1. triclinic C8H14F3BiS (P-1): ML-r2SCAN+SOC energy separation of the spin-split valence bands 0.0 meV
2. trigonal Sr2Pb4I9Cl3 (P31): ML-r2SCAN+SOC energy separation of the spin-split valence bands 9.1 meV
3. cubic LiSr2ReO6 (Fm-3m): ML-r2SCAN+SOC energy separation of the spin-split valence bands 0.0 meV
4. KNaTiMnF8 (P-1): ML-r2SCAN+SOC energy separation of the spin-split valence bands 0.0 meV
5. monoclinic TlTeF5 (C2/c): ML-r2SCAN+SOC energy separation of the spin-split valence bands 0.0 meV
6. monoclinic Ge6H9N3O5S (Cc): ML-r2SCAN+SOC energy separation of the spin-split valence bands 0.5 meV
7. monoclinic K2CdBr4 (P21/c): ML-r2SCAN+SOC energy separation of the spin-split valence bands 0.0 meV
8. Li6La7Lu3S22 (Pc): ML-r2SCAN+SOC energy separation of the spin-split valence bands 0.0 meV
9. double perovskite Ba2DySbO6: ML-r2SCAN+SOC energy separation of the spin-split valence bands 0.0 meV
10. rhombohedral NaLaIn2Br6 (R3): ML-r2SCAN+SOC energy separation of the spin-split valence bands 5.0 meV
11. monoclinic As(SnF4)F (C2/c): ML-r2SCAN+SOC energy separation of the spin-split valence bands 0.0 meV
12. Ca2H3I (P-3m1): ML-r2SCAN+SOC energy separation of the spin-split valence bands 0.0 meV
13. BaSrNb2Te3O16 (P1): ML-r2SCAN+SOC energy separation of the spin-split valence bands 0.1 meV
14. Cs8Al11Cl (R-3c): ML-r2SCAN+SOC energy separation of the spin-split valence bands 0.0 meV
15. tetragonal CsBiH2Cl2 (P4/mmm): ML-r2SCAN+SOC energy separation of the spin-split valence bands 0.0 meV
16. Cs2MnS2 (Immm): ML-r2SCAN+SOC energy separation of the spin-split valence bands 0.0 meV